Please note that all values here are machine-learned estimates of the indicated method's results, not actual calculations or measurements. Some random noise has been added.

This section concerns a Co–vacancy defect pair (Co$_{\mathrm{Al}}$–Vac$_{\mathrm{O}}$) in rhombohedral perovskite AlLaO$_3$, whose association energy for neutral pair from neutral constituents (energy released on pairing) in surrogate HSE06 is 1.7 eV.
The surrogate HSE06 data give the Eb (positive means attraction) for neutral pair from neutral constituents for a complex of a Ti vacancy and Re incorporated on the Ti sublattice in anatase TiO₂ (I4₁/amd) as about 2.8 eV.
Surrogate HSE06 predicts the binding energy (positive if they attract) (between neutral defects) for Pd on Al's site next to interstitial Cl in zinc-blende AlAs (F-43m) to be about 1.2 eV.
Modelling Sr substituting for Sn paired with Te substituting for O in tetragonal OSn with surrogate HSE06, one finds that the binding energy E_b (positive if bound) for neutral defects is -0.5 eV.
Next is a silver–niobium defect pair (Agᵢ–Nbᵢ) in α-tin monoxide (No. 129), where surrogate HSE06 puts the binding energy for neutral pair from neutral constituents (isolated defects minus complex) at about 0.52 eV.
The entry for Ga-site C adjacent to the Mn interstitial in alpha-gallium mononitride records the surrogate HSE06 pairing energy (positive means attraction) for neutral defects as 4.58 eV.
Checked the surrogate HSE06 neutral-pair binding energy (positive when the pair is more stable than its separate neutral parts) for a single chromium adatom and substitutional nitrogen on the Se site on neighbouring sites in ML MoSe2 and got 1.3 eV.
The short answer is that the surrogate HSE06 binding energy (positive if they attract) (between neutral defects) for a hydrogen–oxygen defect pair (H_S–O_i) in molybdenite (MoS2) (P63/mmc, no. 194) is 2.55 eV.
For the Sn_W-Na_W complex in tungstenite (WS2) (P6_3/mmc, hexagonal), the binding energy (neutral defects, positive = bound) expected from surrogate HSE06 is 0.82 eV.
In the surrogate HSE06 description of the As(Se)–C(i) center in zinc selenide ZnSe, the binding energy E_b (> 0 is attractive) for neutral pair from neutral constituents is about 2.10 eV.
In this work, the E_b (neutral pair from neutral constituents, energy released on pairing) for substitutional Sb on the Ti site neighboring substitutional vanadium on the Sr site in tetragonal TiSrO₃ at the surrogate HSE06 level is 0.3 eV.
With surrogate HSE06, the Eb (neutral defects, isolated defects minus complex) for the O self-interstitial adjacent to a Ga atom occupying a Ce lattice site in fluorite CeO2 is about 0.60 eV.
The surrogate HSE06 binding energy Eb for neutral defects (positive = bound) for the complex formed by Zr substituting for In and W substituting for In in ZnGaInO4 (#10, an ordered alloy) is 0.0 eV.
Based on surrogate HSE06, the E_b (> 0 is attractive) for neutral pair from neutral constituents for a Sb–Au defect pair (Sb_O–Au_Ge) in rutile GeO2 (P4_2/mnm) is estimated at about 2.6 eV.
